# Output of a DFT surrogate for known or invented materials

## ThHf7S16 [P1], at 300 K
ML-r²SCAN results
phonon thermal conductivity of the isotopically pure crystal: 3.7 W m⁻¹ K⁻¹

## AgAlS2 [I-42d], at 300 K
ML-r²SCAN results
phonon thermal conductivity of the isotopically pure crystal: 1.09 W m⁻¹ K⁻¹

## monoclinic Pb2BiIn3S8 [C2/m], temperature: 300 K
ML-r²SCAN results
phonon thermal conductivity of the isotopically pure crystal: 1.03 W m⁻¹ K⁻¹

## orthorhombic Ca2Si (dicalcium silicide) [Pnma], temperature: 300
ML-r²SCAN results
lattice contribution to the thermal conductivity at room temperature (directional average, single isotope per element, r2SCAN + BTE): 2.34 W m⁻¹ K⁻¹

## rhombohedral LaInO3 (lanthanum indate) [R3m], temperature: 300
ML-r²SCAN+rVV10 results
lattice contribution to the thermal conductivity at room temperature (directional average, single isotope per element, r2SCAN + BTE): 7.6 W m⁻¹ K⁻¹

## orthorhombic SrLaYO4 [P2_12_12_1]
ML-r²SCAN results
lattice contribution to the thermal conductivity at room temperature (directional average, single isotope per element, r2SCAN + BTE): 2.68 W m⁻¹ K⁻¹

## orthorhombic MnCo4WSe8 [Imm2], temperature: 300 K
ML-r²SCAN+rVV10 results
phonon thermal conductivity of the isotopically pure crystal: 6.6 W m⁻¹ K⁻¹

## monoclinic Ra3Sr4Cd2Te9 [Pc], temperature: 300 K
ML-r²SCAN+rVV10 results
phonon thermal conductivity of the isotopically pure crystal: 0.67 W m⁻¹ K⁻¹